Machine-learning estimates, not calculations

Task: estimate the ML-predicted HSE06 result for P on O's site next to Sr on Al's site in θ-Al2O3.
Answer: neutral-state association energy 2.55 eV